Surrogate-model predictions

compound & space group & case & method & result \\
\hline
wurtzite GaN & P63mc & La on Ga's site next to interstitial H & ML-predicted HSE & binding energy E_b (neutral pair from neutral constituents, positive = bound) 0.66 eV \\
m-hafnium dioxide & - & interstitial Ni neighboring interstitial O & surrogate HSE & binding energy E_b (Fermi level in the middle of the gap, positive = bound) 1.01 eV \\